Cs2CdI4 (No. 156) by ML-hybrid DFT (HSE06) → optical permittivity ε_opt 3.2